Estimates for ideal, clean interfaces

With ML-predicted r²SCAN+rVV10, we obtain for Fddd TiSi2(010) on R-3m Ti5Al2C3(0001) a work of separation of 4.04 J/m².